Values estimated by a neural network for real and hypothetical materials (not simulated directly).

orthorhombic BaAl2Te4 in Fddd, neutral point defect Vac_Te, tellurium-rich environment; ML-r2SCAN+rVV10; defect formation enthalpy ΔHf: 2.96 eV
KTlAl2TeSe3 in P21; ML-r2SCAN+rVV10; predicted E_gap: 2.52 eV
RbNdSe2(10-11) deposited on CaGe2O5(100); ML-r2SCAN+rVV10 (remark: this method failed a lab check); ideal work of separation: 0.76 J m⁻²
film of Os(0001) on Sr-terminated SrZrO3(010); ML-r2SCAN+rVV10 (remark: this method failed a lab check); ideal work of separation: 0.99 J m⁻²
orthorhombic YGaO3 in Cmcm, point defect Vac_Ga, in the growth regime where the defect forms most readily; ML-r2SCAN with HSE06 band edges (remark: further charges may be stable); formation energy (EF = Eg/2): 3.39 eV
monoclinic La2NiSiN (103) in P2_1/m; ML-r²SCAN; OH adsorption energy using the regularized-restored SCAN (r²SCAN) functional: -2.01 eV
amorphous Si71B29 oxynitride with 5% N; ML-r2SCAN+rVV10 (remark: a learned potential made the glass); modulus of elasticity: 56 GPa
amorphous Si44S56; ML-r²SCAN (remark: a learned potential made the glass); dielectric constant κ (static): 5.86
cubic TmAgSi in F-43m; ML-r²SCAN; electron band mass: 0.44 m0
Si/Si0.375Ge0.625 on GaAs(110); ML-HSE06 with spin–orbit coupling (remark: this method failed a lab check); conduction band offset ΔEc (positive if lower in the first layer): 0.38 eV
orthorhombic Y20ZnGe7As8 in Cmce; ML-HSE06; predicted E_gap: 0.00 eV
a-Si–Ti–O–N (28 at.% Si, 6.1 at.% Ti, 61.3 at.% O and 4.6 at.% N); an ML model of a learned potential; density (d): 2.41 g/cm³